Calculated results with some random noise added

Formula, Space group, System, Method, Remark, Result
GaN, -, Cd substitutional on Ga complexed with a Li substitutional on Ga (CdGa–LiGa), approximate HSE06, the host may rearrange around Cd_Ga–Li_Ga(0), "binding energy (Cd_Ga^× + Li_Ga^× -> (Cd_Ga-Li_Ga)^×, energy cost of separating the pair) 0.82 eV"
HfO2, Pca21, F substitutional on O complexed with a Ti substitutional on Hf (FO–TiHf), approximate HSE06, -, "binding energy (F_O^• + Ti_Hf^× -> (F_O-Ti_Hf)^•, energy cost of separating the pair) 0.43 eV"
4H-SiC, P63mc, C on Si's site next to S on C's site, approximate HSE06, C_Si–S_C can rearrange into a lower defect, "binding energy (C_Si^× + S_C^• -> (C_Si-S_C)^•, energy cost of separating the pair) 1.96 eV"
β-Si3N4, P63/m, C on N's site next to Mg on Si's site, approximate HSE06, C_N–Mg_Si can rearrange into a lower defect, "binding energy (C_N^× + Mg_Si′′ -> (C_N-Mg_Si)′′, energy cost of separating the pair) -0.69 eV"
theta-Al2O3, -, Hf substitutional on Al complexed with a N substitutional on O (HfAl–NO), approximate HSE06, -, "binding energy (Hf_Al^• + N_O′ -> (Hf_Al-N_O)^×, energy cost of separating the pair) 0.82 eV"
fluorite CaF2, -, La substitutional on Ca complexed with a native F interstitial (La_Ca–F_i), approximate HSE06, the host may rearrange around La_Ca–F_i(-1), "binding energy (La_Ca^× + F_i′ -> (La_Ca-F_i)′, energy cost of separating the pair) 0.09 eV"
β-Ga2O3, C2/m, N on O's site next to Si on Ga's site, approximate HSE06, N_O–Si_Ga(+5) is lower with its parts further apart; N_O–Si_Ga(+5) has rearranged away from the named sites; the host may rearrange around N_O–Si_Ga(+5); N_O–Si_Ga(+5) may not be converged, "binding energy (N_O^•••• + Si_Ga^• -> (N_O-Si_Ga)^•••••, energy cost of separating the pair) -1.79 eV"
rhombohedral LaAlO3, -, Mg substitutional on Al complexed with an Al vacancy (MgAl–VAl), approximate HSE06, the host may rearrange around Mg_Al–v_Al(+2); the host may rearrange around v_Al(+2); a lower state of v_Al(+2) may be missing, "binding energy (Fermi level at the valence band maximum, energy cost of separating the pair) 0.88 eV"
MgO, -, N substitutional on O complexed with a Na substitutional on Mg (NO–NaMg), approximate HSE06, -, "binding energy (N_O′ + Na_Mg′ -> (N_O-Na_Mg)′′, energy cost of separating the pair) -0.87 eV"
ordered Hf0.5Zr0.5O2, Pc, "Al substitutional on Hf complexed with a Ta substitutional on Hf (AlHf–TaHf), ordered alloy phase", approximate HSE06, some electrons of Al_Hf–Ta_Hf(-5) may be the host's own; Al_Hf–Ta_Hf(-5) may not be converged; some electrons of Ta_Hf(-4) may be the host's own, "binding energy (Fermi level at the conduction band minimum, energy cost of separating the pair) -0.15 eV"
α-quartz SiO2, P3221, N substitutional on O complexed with an interstitial Cu atom (N_O–Cu_i), approximate HSE06, the host may rearrange around N_O–Cu_i(-2); the host may rearrange around Cu_i(-1), "binding energy (N_O′ + Cu_i′ -> (N_O-Cu_i)′′, energy cost of separating the pair) 0.81 eV"
cubic diamond (C), -, Sn on a lattice site complexed with Sn on a lattice site (SnC–SnC), approximate HSE06, Sn_C–Sn_C(0) may not be converged, "binding energy (Sn_C^× + Sn_C^× -> (Sn_C-Sn_C)^×, energy cost of separating the pair) -4.7 eV"